At the ML-r²SCAN with HSE06 band edges level, the Nb3Ir/AlGaN2(000-1) contact (remark: this method failed a lab check) shows a Schottky barrier Φn of 1.80 eV.
According to ML-r²SCAN with HSE06 band edges, Rh2Si on β-Ga2O3(001) (remark: this method failed a lab check) has a Schottky barrier Φn of 0.69 eV.
At the ML-r²SCAN with HSE06 band edges level, the LaPt2/GaSb(001) contact (remark: this method failed a lab check) shows a Schottky barrier Φn of 0.16 eV.
At the ML-r²SCAN with HSE06 band edges level, the Zr3In/Si(001) contact (remark: this method failed a lab check) shows a Schottky barrier Φn of 0.22 eV.
At the ML-r²SCAN with HSE06 band edges level, the Er3Si5/F-terminated diamond(001) contact (remark: this method failed a lab check; 4f levels left out) shows a Schottky barrier Φn of 0.85 eV.
At the ML-r²SCAN with HSE06 band edges level, Er on SiGe(001) (remark: this method failed a lab check; 4f levels left out) shows a Schottky barrier Φn of 0.21 eV.
According to ML-r²SCAN with HSE06 band edges, the YPt3/BeTe(001) contact (remark: this method failed a lab check) has a Schottky barrier Φn of 1.77 eV.
According to ML-r²SCAN with HSE06 band edges, the RhBi/ZnO(10-10) contact (remark: this method failed a lab check) has a Schottky barrier Φn of 0.14 eV.
At the ML-r²SCAN with HSE06 band edges level, the ScB12/Si(111) contact (remark: this method failed a lab check) shows a Schottky barrier Φn of 0.42 eV.
According to ML-r²SCAN with HSE06 band edges, the ScRh/AlGaAs2(001) contact (remark: this method failed a lab check) has a Schottky barrier Φn of 0.74 eV.
According to ML-r²SCAN with HSE06 band edges, the MoNi4/SiGe(001) contact (remark: this method failed a lab check) has a Schottky barrier Φn of 0.70 eV.
According to ML-r²SCAN with HSE06 band edges, the TiSi2/GaN(000-1) contact (remark: this method failed a lab check) has a Schottky barrier Φn of 0.56 eV.
At the ML-r²SCAN with HSE06 band edges level, the In/diamond(110) contact (remark: this method failed a lab check) shows a Schottky barrier Φn of 4.09 eV.
At the ML-r²SCAN with HSE06 band edges level, the Nb3Te/AlGaN2(000-1) contact (remark: this method failed a lab check) shows a Schottky barrier Φn of 1.73 eV.
At the ML-r²SCAN with HSE06 band edges level, the ScGa/CdSe(000-1) contact (remark: this method failed a lab check) shows a Schottky barrier Φn of -0.07 eV.
According to ML-r²SCAN with HSE06 band edges, the Rh2Sn/CdTe(001) contact (remark: this method failed a lab check) has a Schottky barrier Φn of 0.47 eV.
According to ML-r²SCAN with HSE06 band edges, Ni3Sb on diamond(111) (remark: this method failed a lab check) has a Schottky barrier Φn of 4.19 eV.
According to ML-r²SCAN with HSE06 band edges, the VAu2/AlSb(110) contact (remark: this method failed a lab check) has a Schottky barrier Φn of 1.06 eV.
At the ML-r²SCAN with HSE06 band edges level, the RhGa/Si(111) contact (remark: this method failed a lab check) shows a Schottky barrier Φn of 0.66 eV.
According to ML-r²SCAN with HSE06 band edges, the Hf2Ga/Ge(001) contact (remark: this method failed a lab check) has a Schottky barrier Φn of 0.47 eV.
According to ML-r²SCAN with HSE06 band edges, the BePd/Ga2AsP(110) contact (remark: this method failed a lab check) has a Schottky barrier Φn of 1.06 eV.
At the ML-r²SCAN with HSE06 band edges level, HfSi on H-terminated diamond(001) (remark: this method failed a lab check) shows a Schottky barrier Φn of 4.76 eV.
According to ML-r²SCAN with HSE06 band edges, the TaMoN/c-BN(110) contact (remark: this method failed a lab check) has a Schottky barrier Φn of 3.25 eV.
According to ML-r²SCAN with HSE06 band edges, the Mo3Ga/α-Ga2O3(0001) contact (remark: this method failed a lab check) has a Schottky barrier Φn of 0.92 eV.
At the ML-r²SCAN with HSE06 band edges level, the ScRh3/GaN(0001) contact (remark: this method failed a lab check) shows a Schottky barrier Φn of 1.45 eV.
At the ML-r²SCAN with HSE06 band edges level, the ScNi2/GaAs(001) contact (remark: this method failed a lab check) shows a Schottky barrier Φn of 0.38 eV.
According to ML-r²SCAN with HSE06 band edges, the Hf2Au/SiGe(110) contact (remark: this method failed a lab check) has a Schottky barrier Φn of 0.53 eV.
According to ML-r²SCAN with HSE06 band edges, the CoGa/β-Ga2O3(100) contact (remark: this method failed a lab check) has a Schottky barrier Φn of 0.39 eV.
According to ML-r²SCAN with HSE06 band edges, the TiNi2Ga/4H-SiC(000-1) contact (remark: this method failed a lab check) has a Schottky barrier Φn of 1.25 eV.
At the ML-r²SCAN with HSE06 band edges level, the Cr3Si/CdTe(001) contact (remark: this method failed a lab check) shows a Schottky barrier Φn of 0.46 eV.
According to ML-r²SCAN with HSE06 band edges, the Fe3Si/SiGe(001) contact (remark: this method failed a lab check) has a Schottky barrier Φn of 0.65 eV.
At the ML-r²SCAN with HSE06 band edges level, the AuGa2/3C-SiC(001) contact (remark: this method failed a lab check) shows a Schottky barrier Φn of 0.48 eV.